ML estimates for real and hypothetical materials

crystal & theory & remark & work of separation W$_{sep}$ [J/m²] \\
\hline
P41212 SiO2(001) on Pm-3m CsPbF3(100) & ML-r²SCAN+rVV10 & this method failed a lab check & 1.42 \\